Estimates for ideal, clean interfaces

## C2/c LaNbO4(110) covered by Fm-3m LaBi(100)
ML-estimated r²SCAN+rVV10 results
remark: this method failed a lab check: work of separation
work of separation: 0.8 J/m²

## P-31m CdAs2O6(10-11) covered by I4/mmm ZrH2(101)
ML-estimated r²SCAN+rVV10 results
remark: this method failed a lab check: work of separation
work of separation: 2.4 J/m²

## I4/mcm Nb5Ge3(110) covered by I4/mmm TiAl3(101)
ML-estimated r²SCAN+rVV10 results
work of separation: 4.08 J/m²

## P63/mmc Ru(10-11) covered by Fddd TiGe2(001)
ML-estimated r²SCAN+rVV10 results
work of separation: 4.84 J/m²

## Hf(0001)/Sr-terminated SrHfO3(010) stack
ML-estimated r²SCAN+rVV10 results
remark: this method failed a lab check: a work of adhesion's change between two substrates
work of separation: 1.41 J/m²

## Pm-3m SrZrO3(100) covered by C2/m Ga2O3(100)
ML-estimated r²SCAN+rVV10 results
work of separation: 1.83 J/m²

## Pnma SrNbO3(100) covered by Cmcm Zr3AlN(010)
ML-estimated r²SCAN+rVV10 results
work of separation: 2.63 J/m²

## Pnma GaO2H(100) covered by R-3m RbLaSe2(0001)
ML-estimated r²SCAN+rVV10 results
work of separation: 0.23 J/m²

## Ir(001) on CaTiO3(001) (orthorhombic perovskite structure)
ML-estimated r²SCAN+rVV10 results
remark: this method failed a lab check: a work of adhesion's change between two substrates
work of separation: 1.54 J/m²

## R-3c Zr3O(0001) covered by P6/mmm LaGa2(0001)
ML-estimated r²SCAN+rVV10 results
work of separation: 3.38 J/m²

## P4mm PbTiO3(210) covered by P-6m2 WC(10-10)
ML-estimated r²SCAN+rVV10 results
remark: this method failed a lab check: work of separation
work of separation: 1.48 J/m²

## P42/mcm AgTaF6(110) covered by P42/mnm Ti2N(110)
ML-estimated r²SCAN+rVV10 results
remark: this method failed a lab check: work of separation
work of separation: 2.32 J/m²